Machine-learning estimates, not calculations

When Fm-3m Rh(100) on I41/a BaMoO4(001) is calculated with ML-estimated r²SCAN+rVV10 (remark: this method failed a lab check: work of separation), the work of separation (WoS) is 1 J m⁻².

We ran ML-estimated r²SCAN+rVV10 on Ni(100) on top of ZrTe₂(0001) and found that its work of separation (WoS) is 1.6 J m⁻².

When Im-3m V(110) on Cmcm TiSi2(010) is calculated with ML-estimated r²SCAN+rVV10, the work of separation (WoS) is 5.1 J m⁻².

We ran ML-estimated r²SCAN+rVV10 on Hf₃Si₂(110) on top of Sr₂Nb₂O₇(010) (remark: this method failed a lab check: work of separation) and found that its work of separation (WoS) is 2.2 J m⁻².

When MgSb₂O₆(001) on top of OsSi(110) is calculated with ML-estimated r²SCAN+rVV10, the work of separation (WoS) is 3.8 J m⁻².

When P42/mnm CrO2(110) on Fm-3m PbSe(110) is calculated with ML-estimated r²SCAN+rVV10 (remark: this method failed a lab check: work of separation), the work of separation (WoS) is 1.1 J m⁻².

When hexagonal Co(0001) on top of Ba₂Nb₅O₉(001) is calculated with ML-estimated r²SCAN+rVV10, the work of separation (WoS) is 1.9 J m⁻².

We ran ML-estimated r²SCAN+rVV10 on MoP₂(010) on top of Ba₂ZnAs₂(110) (remark: this method failed a lab check: work of separation) and found that its work of separation (WoS) is 0.8 J m⁻².

When the interface between Y(0001) and W-ended CuAl2-structured W₂B(001) is calculated with ML-estimated r²SCAN+rVV10 (remark: this method has passed no lab check, and failed one on pairs that react), the interfacial cleavage energy is 3.6 J m⁻².

We ran ML-estimated r²SCAN+rVV10 on Se(10-10) on top of Cs₂HgO₂(101) and found that its work of separation (WoS) is 0.3 J m⁻².

We ran ML-estimated r²SCAN+rVV10 on V₃Si(110) on top of MgAg(110) and found that its work of separation (WoS) is 2.8 J m⁻².

When HfN(100) on top of BaMg₂P₂(0001) is calculated with ML-estimated r²SCAN+rVV10 (remark: this method failed a lab check: work of separation), the work of separation (WoS) is 1 J m⁻².

We ran ML-estimated r²SCAN+rVV10 on hexagonal GaN(11-20) on top of K₂SO₄(100) and found that its work of separation (WoS) is 0.6 J m⁻².

When ZnAl₂Te₄(100) on top of AlSb(100) is calculated with ML-estimated r²SCAN+rVV10, the work of separation (WoS) is 1.1 J m⁻².

We ran ML-estimated r²SCAN+rVV10 on I4/mcm Ta2Si(211) on Fm-3m LiH(100) (remark: this method failed a lab check: work of separation) and found that its work of separation (WoS) is 1.3 J m⁻².

When HfMo₂(110) on top of Nb(110) is calculated with ML-estimated r²SCAN+rVV10, the work of separation (WoS) is 4.5 J m⁻².

When FeAl₃Si₂(001) on top of RbAu(110) is calculated with ML-estimated r²SCAN+rVV10 (remark: this method failed a lab check: work of separation), the work of separation (WoS) is 1.6 J m⁻².

When the interface between Cu₃Au(111) and Si-ended W5Si3-structured W₅Si₃(110) is calculated with ML-estimated r²SCAN+rVV10 (remark: this method has passed no lab check, and failed one on pairs that react), the interfacial cleavage energy is 2.7 J m⁻².

When P4/mbm Ta3B2(110) on P63/m Nb3Te4(10-10) is calculated with ML-estimated r²SCAN+rVV10, the work of separation (WoS) is 2.5 J m⁻².

We ran ML-estimated r²SCAN+rVV10 on Ru₅Si₃(110) on top of Si₃Ge(112) [diamond structure (110)] (remark: this method failed a lab check: work of separation) and found that its work of separation (WoS) is 3.8 J m⁻².

When Pd₅B₂(100) on top of Pd₃Sn(111) is calculated with ML-estimated r²SCAN+rVV10, the work of separation (WoS) is 2.9 J m⁻².

We ran ML-estimated r²SCAN+rVV10 on ErNiSb(110) on top of OsP₂(010) and found that its work of separation (WoS) is 2.1 J m⁻².

When Fe(110) on top of TiSi(001) is calculated with ML-estimated r²SCAN+rVV10, the work of separation (WoS) is 3.7 J m⁻².

When Pnma PtGe(001) on P-4m2 Si3Ge(110) [diamond structure (100)] is calculated with ML-estimated r²SCAN+rVV10 (remark: this method failed a lab check: work of separation), the work of separation (WoS) is 2.6 J m⁻².